Estimates, from a fitted model

# ML-estimated energy of formation [eV/atom]; ML-estimated thermal conductivity k [W/(m K)]; ML-estimated shear modulus [GPa]
HfAl3FeBr9Cl6 is -1.5 0.75 6.6
TiBe2S4 is -1.3 2.52 41.5
In2Ge2S7 is -0.58 1.67 15.6
AgScS2 is -1.4 1.37 26.6
Si3B3Mo4W8 is -0.28 18.0 157
NbLaCl8 is -1.9 0.80 9.6
ScClO (R-3m) is -3.3 8.7 27.2
Ga2Ca3 is -0.43 11.2 17.2